Predictions of a model fitted to DFT for materials that may not exist (not first-principles results).

Ca(BF4)2 (space group C2/c) was studied in ML-r2SCAN shifted to the HSE06 gap, where its onset of direct absorption at 10 per μm equals 10.6 eV. Within ML-r2SCAN shifted to the HSE06 gap, RaZn3HgTe6 (space group C2/c, no. 15) is found to have an onset of direct absorption at 10 per μm of 2.1 eV. Within ML-r2SCAN shifted to the HSE06 gap, PbInPuS3 (space group Pbca, no. 61) is found to have an onset of direct absorption at 10 per μm of 2.3 eV. Te2NiScO6 (space group Pc, no. 7) was studied in ML-r2SCAN+U shifted to the HSE06 gap, where its onset of direct absorption at 10 per μm equals 3.1 eV. Within ML-r2SCAN+rVV10 shifted to the HSE06 gap, Rb2Y2HfSe6 (space group C2/m, no. 12) is found to have an onset of direct absorption at 10 per μm of 3.2 eV. NiAl2S4 (space group Cm, no. 8) was studied in ML-r2SCAN+U shifted to the HSE06 gap, where its onset of direct absorption at 10 per μm equals 2.8 eV. Within ML-r2SCAN+U shifted to the HSE06 gap, Cu3MoO6 (space group P-1, no. 2) is found to have an onset of direct absorption at 10 per μm of 3.2 eV. CaHgF5 (space group C2/c, no. 15) was studied in ML-r2SCAN shifted to the HSE06 gap, where its onset of direct absorption at 10 per μm equals 1.9 eV. Within ML-r2SCAN+U shifted to the HSE06 gap, GdMg2O4 (space group C2/c) is found to have an onset of direct absorption at 10 per μm of 4.9 eV. P6H6ClNO2Nd (space group Cc) was studied in ML-r2SCAN+rVV10 shifted to the HSE06 gap, where its onset of direct absorption at 10 per μm equals 3.5 eV. Na3Bi2PuS6 (space group C2/m) was studied in ML-r2SCAN shifted to the HSE06 gap, where its onset of direct absorption at 10 per μm equals 4.4 eV. Sr4BiSbSe (space group C2, no. 5) was studied in ML-r2SCAN shifted to the HSE06 gap+SOC, where its onset of direct absorption at 10 per μm equals 1.9 eV. Within ML-r2SCAN shifted to the HSE06 gap, SnRu(VO4)2 (space group C2/m) is found to have an onset of direct absorption at 10 per μm of 1.8 eV. Within ML-r2SCAN shifted to the HSE06 gap, Cs3P (space group P63/mmc, no. 194) is found to have an onset of direct absorption at 10 per μm of 1.6 eV. Within ML-r2SCAN shifted to the HSE06 gap, SnGeSe4 (space group P4122, no. 91) is found to have an onset of direct absorption at 10 per μm of 2.0 eV. Within ML-r2SCAN+rVV10 shifted to the HSE06 gap, KPaGa2Te3Se3 (space group Pm-3m, no. 221) is found to have an onset of direct absorption at 10 per μm of 2.1 eV.